Values estimated by a neural network for real and hypothetical materials

| Crystal | Space group | Method | Result |
|---|---|---|---|
| C17H13F3O2S | P-1 | ML-r2SCAN+rVV10 shifted to the HSE06 gap | direct absorption at 589 nm 0 per μm |
| Pb<sub>3</sub>O<sub>2</sub>(SO<sub>3</sub>) | Cm | ML-r2SCAN+rVV10 and r2SCAN | mean longitudinal polar phonon 37 meV |